Every entry in this file is a machine-learned estimate of what the listed functional would return, not a calculated or measured result. Some random noise has been added.

The value we adopt for the ML-DFT-r2SCAN interface segregation energy (lowest-energy interface site minus semiconductor bulk site) of Bi on a host lattice site at the interface of a-Ga2O3 on Si (001) (remark: an idealized interface; a learned potential made the glass) is about -0.7 eV.
Modelling Be occupying one Si site at an interface site in the YGa6/Si (111) stack (remark: an idealized interface) with ML-DFT-r2SCAN, one finds that the dopant segregation energy (positive if the dopant prefers the semiconductor interior to every interface site) is -1.40 eV.
Within ML-DFT-r2SCAN, the segregation energy (energy change on moving the dopant from inside the semiconductor to its most stable interface site) for the Te_Si substitutional defect at the interface that Si (111) forms with Mo3Si (remark: an idealized interface) comes to -0.9 eV.
For a single N interstitial at an interface site in the Cd/Si (001) stack (remark: an idealized interface), we find the ML-DFT-r2SCAN interface segregation energy (lowest-energy interface site minus semiconductor bulk site) to be -1.37 eV.
ML-DFT-r2SCAN predicts the dopant segregation energy (best interface site relative to the semiconductor interior, negative if the interface is preferred) for the S-on-Si substitution at the interface of YSi (CrB type) on SiGe (001) (remark: an idealized interface) to be about -4.2 eV.
According to ML-DFT-r2SCAN, the segregation energy (dopant energy at the best interface site minus that inside the semiconductor) for Be on a host lattice site at the boundary between Si (001) and a film of a-Ta0.7La0.3O2.2 (remark: an idealized interface; a learned potential made the glass) equals -1.2 eV.
Checked the ML-DFT-r2SCAN bulk-to-interface segregation energy for one Na atom in an interstitial position at the plane of contact between NiSi2 and Ge (111) (remark: an idealized interface) and got about -1.09 eV.
This section concerns an interstitial Pt atom where Ni2Si (Co2Si type) meets Ge (110) (remark: an idealized interface), whose dopant segregation energy (best interface site relative to the semiconductor interior, negative if the interface is preferred) in ML-DFT-r2SCAN is -2.2 eV.
The ML-DFT-r2SCAN functional places the best-site segregation energy for an interstitial B atom at the interface of a-HfTiO4 on Si (001) (remark: an idealized interface; a learned potential made the glass) at -2.0 eV.
The ML-DFT-r2SCAN dopant segregation energy (best interface site relative to the semiconductor interior, negative if the interface is preferred) for the Zr interstitial at the interface of Si (110) with an overlayer of V3Sn (relaxed from COD 1540204) (remark: an idealized interface) is about -2.77 eV.
The ML-DFT-r2SCAN segregation energy for the C_i defect at the plane of contact between Tl and Si (001) (remark: an idealized interface) is -2.0 eV.
